Estimated by a model fitted to DFT

With ML-estimated DFT-HSE06, we obtain for a Se_O-Ni_i pair in m-HfO2 a binding energy (neutral defects, energy released on pairing) of 0.61 eV.